At the ML-DFT (r2SCAN) level, a (11-20) slab of Fe2Ir4GaSi (iron iridium gallium silicide) (space group R-3m) shows an electron work function of 5.03 eV.

According to ML-DFT (r2SCAN), intermetallic Re3Sn3RhAu (space group P-4m2) has an average linear thermal expansivity at room temperature of 7.4 ppm/K.